Estimated by a model fitted to DFT

bixbyite In2O3 in Ia-3, F-O pair (F_i–O_i) | estimated HSE06 hybrid DFT | E_bind (energy released on pairing) for n-type limit, E_F = E_c: -0.03 eV
diamond-cubic Ge in Fd-3m, F-N pair (F_i–N_i) | surrogate HSE06 hybrid DFT | E_bind (energy released on pairing) for neutral pair from neutral constituents: 1.59 eV
rhombohedral perovskite AlLaO3, Si-Y pair (Si_Al–Y_Al) | ML-predicted HSE06 hybrid DFT | E_bind (energy released on pairing) for (Si_Al–Y_Al)^{+2} from Si_Al^{+1} + Y_Al^{+1}: 0.07 eV
cubic CdTe, Ge-La pair (Ge_Cd–La_Cd) | ML-estimated HSE06 hybrid DFT | E_bind (energy released on pairing) for (Ge_Cd–La_Cd)^{+1} from Ge_Cd^{0} + La_Cd^{+1}: 0.25 eV
monoclinic ordered Hf0.5Zr0.5O2 in Pc, I-Re pair (I_O–Re_Hf), ordered arrangement of the alloy atoms | estimated HSE06 hybrid DFT | E_bind (energy released on pairing) for (I_O–Re_Hf)^{-2} from I_O^{-1} + Re_Hf^{-1}: 1.73 eV
monoclinic HfO2, F-La pair (F_O–La_Hf) | ML-estimated HSE06 hybrid DFT | E_bind (energy released on pairing) for n-type limit, E_F = E_c: 0.54 eV
4H-CSi, substitutional Nb on the C site neighboring the vanadium interstitial | ML-HSE06 hybrid DFT | E_bind (energy released on pairing) for neutral pair from neutral constituents: 1.52 eV
α-Al2O3 in R-3c, P-Sn pair (P_O–Sn_Al) | ML-predicted HSE06 hybrid DFT | E_bind (energy released on pairing) for (P_O–Sn_Al)^{+6} from P_O^{+5} + Sn_Al^{+1}: -1.81 eV
2H-MoS2 in P63/mmc, Hf-vacancy pair (Hf_Mo–V_Mo) | ML-predicted HSE06 hybrid DFT | E_bind (energy released on pairing) for (Hf_Mo–V_Mo)^{0} from Hf_Mo^{0} + V_Mo^{0}: 1.09 eV
α-quartz O2Si, Nb-Nb pair (Nb_Si–Nb_Si) | surrogate HSE06 hybrid DFT | E_bind (energy released on pairing) for (Nb_Si–Nb_Si)^{-2} from Nb_Si^{-1} + Nb_Si^{-1}: 0.44 eV
cubic O3Sc2 in Ia-3, F-N pair (F_O–N_O) | estimated HSE06 hybrid DFT | E_bind (energy released on pairing) for (F_O–N_O)^{+2} from F_O^{+1} + N_O^{+1}: -0.13 eV
hexagonal GaN, La-Mn pair (La_Ga–Mn_Ga) | ML-HSE06 hybrid DFT | E_bind (energy released on pairing) for (La_Ga–Mn_Ga)^{+2} from La_Ga^{0} + Mn_Ga^{+2}: 0.36 eV
c-Si, Cl-In pair (Cl_Si–In_Si) | ML-HSE06 hybrid DFT | E_bind (energy released on pairing) for (Cl_Si–In_Si)^{0} from Cl_Si^{+1} + In_Si^{-1}: 1.64 eV
2H-S2W, As-Ti pair (As_W–Ti_W) | estimated HSE06 hybrid DFT | E_bind (energy released on pairing) for n-type limit, E_F = E_c: -0.96 eV
antiferrodistortive O3SrTi, Si-N pair (Si_Sr–N_i) | estimated HSE06 hybrid DFT | E_bind (energy released on pairing) for (Si_Sr–N_i)^{+1} from Si_Sr^{+2} + N_i^{-1}: 1.12 eV
sinoite (N2OSi2), Mn-Na pair (Mn_Si–Na_i) | ML-predicted HSE06 hybrid DFT | E_bind (energy released on pairing) for (Mn_Si–Na_i)^{-1} from Mn_Si^{-2} + Na_i^{+1}: 2.14 eV
rutile O2Sn in P42/mnm, Mg-Si pair (Mg_Sn–Si_Sn) | ML-estimated HSE06 hybrid DFT | E_bind (energy released on pairing) for (Mg_Sn–Si_Sn)^{+2} from Mg_Sn^{+1} + Si_Sn^{+1}: 0.77 eV
h-BN in P63/mmc, Mn-N pair (Mn_B–N_B) | estimated HSE06 hybrid DFT | E_bind (energy released on pairing) for (Mn_B–N_B)^{+1} from Mn_B^{0} + N_B^{+1}: 1.35 eV
alpha-quartz GeO2, Hf-Sr pair (Hf_Ge–Sr_Ge) | surrogate HSE06 hybrid DFT | E_bind (energy released on pairing) for E_F = E_v + E_g/2: 0.42 eV
beta-N4Si3 in P63/m, P-Te pair (P_Si–Te_N) | ML-predicted HSE06 hybrid DFT | E_bind (energy released on pairing) for neutral pair from neutral constituents: 4 eV
β-Ga2O3 in C2/m, Ti-Ti pair (Ti_Ga–Ti_Ga) | surrogate HSE06 hybrid DFT | E_bind (energy released on pairing) for E_F = E_v + E_g/2: -0.31 eV
zinc-blende SiGe in F-43m, vacancy of Si next to interstitial N, an ordered alloy | surrogate HSE06 hybrid DFT | E_bind (energy released on pairing) for (V_Si–N_i)^{-1} from V_Si^{-1} + N_i^{0}: 1.78 eV
cubic BAs in F-43m, C on B's site next to N on As's site | ML-estimated HSE06 hybrid DFT | E_bind (energy released on pairing) for E_F = E_v + E_g/2: 0.75 eV
cubic TeZn, Cl-Co pair (Cl_Te–Co_i) | surrogate HSE06 hybrid DFT | E_bind (energy released on pairing) for (Cl_Te–Co_i)^{0} from Cl_Te^{-1} + Co_i^{+1}: 0.86 eV
bixbyite O3Y2, Lu-Ti pair (Lu_Y–Ti_Y) | ML-estimated HSE06 hybrid DFT | E_bind (energy released on pairing) for (Lu_Y–Ti_Y)^{0} from Lu_Y^{0} + Ti_Y^{0}: 0.11 eV
cubic GaP, Hf-Sr pair (Hf_Ga–Sr_Ga) | ML-HSE06 hybrid DFT | E_bind (energy released on pairing) for (Hf_Ga–Sr_Ga)^{+1} from Hf_Ga^{+1} + Sr_Ga^{0}: 0.19 eV
monoclinic GaInO4Zn in P2/m, Ca-Sc pair (Ca_Ga–Sc_Zn), ordered arrangement of the alloy atoms | surrogate HSE06 hybrid DFT | E_bind (energy released on pairing) for neutral pair from neutral constituents: 2.89 eV
wurtzite ZnO in P63mc, As on Zn's site next to Ga on Zn's site | ML-HSE06 hybrid DFT | E_bind (energy released on pairing) for (As_Zn–Ga_Zn)^{+4} from As_Zn^{+3} + Ga_Zn^{+1}: -1.4 eV
fluorite CeO2, Fe on Ce's site next to interstitial Mn | estimated HSE06 hybrid DFT | E_bind (energy released on pairing) for (Fe_Ce–Mn_i)^{-2} from Fe_Ce^{-2} + Mn_i^{0}: 1.45 eV
cubic MgO in Fm-3m, F-H pair (F_i–H_i) | ML-estimated HSE06 hybrid DFT | E_bind (energy released on pairing) for (F_i–H_i)^{+2} from F_i^{+1} + H_i^{+1}: 0.04 eV
wurtzite AlN, Fe-Sc pair (Fe_Al–Sc_Al) | ML-HSE06 hybrid DFT | E_bind (energy released on pairing) for neutral pair from neutral constituents: 0.05 eV
monoclinic O2Zr in P21/c, Ag-vacancy pair (Ag_Zr–V_O) | estimated HSE06 hybrid DFT | E_bind (energy released on pairing) for (Ag_Zr–V_O)^{+2} from Ag_Zr^{0} + V_O^{+2}: 1.06 eV